ML estimates for known or invented materials (not first-principles results).

ML-r²SCAN+rVV10 run on niobium diselenide/monolayer hafnium disulfide junction finished: energy per unit area to separate the interface into unrelaxed slabs = 0.26 J/m²
ML-r²SCAN+rVV10 run on HfSiS/monolayer gallium selenide junction finished: energy per unit area to separate the interface into unrelaxed slabs = 0.27 J/m²
ML-r²SCAN+rVV10 run on rhodium(111)/monolayer platinum diselenide junction finished: energy per unit area to separate the interface into unrelaxed slabs = 1.84 J/m²
ML-r²SCAN+rVV10 run on titanium carbide (100)/monolayer molybdenum disulfide junction finished: energy per unit area to separate the interface into unrelaxed slabs = 0.47 J/m²
ML-r²SCAN+rVV10 run on 1T-TaS2/monolayer MoSi2N4 junction finished: energy per unit area to separate the interface into unrelaxed slabs = 0.31 J/m²
ML-r²SCAN+rVV10 run on monolayer PtTe2 on Sc(0001) finished: energy per unit area to separate the interface into unrelaxed slabs = 2.25 J/m²
ML-r²SCAN+rVV10 run on monolayer MoSSe (S side down) on Ir(111) finished: energy per unit area to separate the interface into unrelaxed slabs = 1.41 J/m²
ML-r²SCAN+rVV10 run on rhodium(111)/monolayer WSSe (Se side down) junction finished: energy per unit area to separate the interface into unrelaxed slabs = 1.23 J/m²
ML-r²SCAN+rVV10 run on tantalum carbide (100)/monolayer bismuth oxyiodide junction finished: energy per unit area to separate the interface into unrelaxed slabs = 0.48 J/m²
ML-r²SCAN+rVV10 run on platinum(111)/monolayer germanium monosulfide junction finished: energy per unit area to separate the interface into unrelaxed slabs = 2.30 J/m²
ML-r²SCAN+rVV10 run on purple plague (111)/monolayer molybdenum disulfide junction finished: energy per unit area to separate the interface into unrelaxed slabs = 0.72 J/m²
ML-r²SCAN+rVV10 run on zirconium silicon telluride/monolayer bismuth oxybromide junction finished: energy per unit area to separate the interface into unrelaxed slabs = 0.21 J/m²